# Output of a DFT surrogate for materials that may not exist (not calculations)

CdSb2O6 [P-31m], evaluated at temperature T = 300 K; ML-r²SCAN; isotopically pure lattice thermal conductivity: 10.1 W/(m K)